V3Al2 (space group P4/mmm, No. 123); ML-DFT-r2SCAN; intraband plasma frequency 2.98 eV
Ru(0001) on Al-ended Ti3AlC2(0001) (312 MAX structure); ML-r2SCAN+rVV10 (remark: this method failed a lab check); interface separation energy 4.61 J m-2
SrYb4Si5O17 (space group P21/m), (10-3) surface; an ML model of the study of adsorption in HSE06 (starting from r2SCAN's structures); energy of adsorption of NH3 from the Heyd–Scuseria–Ernzerhof (HSE06) functional -1.52 eV
HfIrPd2 (space group P4/mmm); ML-DFT-r2SCAN; bulk modulus B0 227 GPa
NpHfN2Te (space group P21/m, No. 11); ML-DFT-r2SCAN; static relative permittivity 24.5
lead (111) on scandium nitride (001); ML-r2SCAN+rVV10 with HSE06 band edges; electron injection barrier -0.18 eV
amorphous Y53S38Ta9 oxide; ML-DFT-r2SCAN (remark: a learned potential made the glass); estimated Eg including tail states 4.13 eV
B2O3 (space group P4222, No. 93), F atom occupying an O lattice site; ML-DFT-r2SCAN (remark: further charges may be stable); (+1/0) donor level above the valence band 5.74 eV
hexagonal tungsten disulfide (0001) deposited on cubic gallium antimonide (110); ML-r2SCAN+rVV10 (remark: this method failed a lab check); work of separation per unit area 0.22 J m-2
lanthanum scandate/CaTi0.25Zr0.75O3 heterojunction on SrTiO3(001); an ML model of a dielectric-dependent hybrid + spin-orbit coupling (remark: this method failed a lab check); VBM of LaScO3 relative to CaZr0.75Ti0.25O3 0.40 eV
Hf8Zn2Al2C5 (space group R3m, No. 160); ML-DFT-r2SCAN; formation energy -0.77 eV atom⁻¹
Cu2SeS3 (space group Pm, No. 6); ML-DFT-r2SCAN; shear modulus 32.2 GPa
amorphous As75Se10Te15; ML-r2SCAN+rVV10 (remark: a learned potential made the glass); elastic modulus (E) 23.5 GPa
Ac2Sc3In2Sb3Te13 (space group P-1); ML-r2SCAN+rVV10; bulk modulus B0 33.2 GPa
Rh on Cd2SeTe(001); ML-DFT-r2SCAN; γ_int 0.89 J m-2
Sr2Hf7O16 (space group R-3), Sr and Hf on each other's sites, charge: 0; ML-DFT-r2SCAN; swap energy ΔE_swap for two nearby atoms 2.43 eV